Neural-network predictions for materials that may not exist (not calculations)

With ML-B3LYP, we obtain for Sc5FeO9 in I4/mcm (remark: without LO-TO splitting) a highest-frequency Γ mode without LO–TO splitting of 731 cm-1.

With ML-r²SCAN, we obtain for Hf₄Al₃AgIr₄Rh₄ in P3m1 (remark: without LO-TO splitting) a highest-frequency Γ mode without LO–TO splitting of 312 cm-1.

Calculations on InAgCO₃ in Ibca with ML-r²SCAN (remark: without LO-TO splitting) yield a highest-frequency Γ mode without LO–TO splitting of 1575 cm-1.

Calculations on TbAl3(BO3)4 in R32 with ML-r2SCAN+U (remark: without LO-TO splitting) yield a highest-frequency Γ mode without LO–TO splitting of 1355 cm-1.

Calculations on LaSc₁₄Ga₆O₇ in C2/m with ML-r²SCAN (remark: without LO-TO splitting) yield a highest-frequency Γ mode without LO–TO splitting of 501 cm-1.

Calculations on LuNb₃O₉ in P2₁/m with ML-r²SCAN (remark: without LO-TO splitting) yield a highest-frequency Γ mode without LO–TO splitting of 907 cm-1.

With ML-PBE0, we obtain for SrCa₂S₃ in Immm (remark: without LO-TO splitting) a highest-frequency Γ mode without LO–TO splitting of 266 cm-1.

Calculations on calcium magnesium nitride in P-3m1 with ML-r²SCAN (remark: without LO-TO splitting) yield a highest-frequency Γ mode without LO–TO splitting of 524 cm-1.